ML estimates for known or invented materials (not simulated directly)

Formula; Method; Valence band step from GeTe to AlAsO4 [eV]
AlAsO4 (0001)/cubic GeTe (110) heterojunction; ML-r2SCAN+rVV10 with HSE06 band edges; -4.8